Estimates, from a fitted model

# ML-estimated bandgap [electron volts]; ML-estimated mean atomic volume [Å³]
Nb2GaO4 (P21/c): 0.72, 12.43
Ta3TlH12C4O2Cl2: 3.22, 12.02
Be$_3$As$_2$: 1.33, 14.31
Cs$_2$CuCl$_{2.35}$Br$_{1.65}$: 1.96, 33.6
Ca0.9Mg0.1H2: 3.93, 11.91
Sr$_2$WS$_5$: 2.16, 23.8
CrO$_4$: 1.80, 15.02
Ba$_3$In$_4$O$_9$: 2.75, 15.87
RbCuTiS$_3$: 0.90, 21.2
LiLa$_4$GaO$_8$: 4.90, 14.15
Rb$_{0.95}$K$_{0.05}$CdCO$_3$F: 5.12, 15.03
Ba$_7$Sb$_2$Mo$_6$Ru$_3$O$_{28}$: 0.92, 15.64
KPWO$_6$: 3.69, 14.29
BiOBr$_{0.1}$I$_{0.9}$: 1.71, 24.2
GeS$_{0.9}$Se$_{1.1}$: 2.54, 26.6
Pb$_{0.89}$Rb$_{0.11}$Te: 0.42, 34.4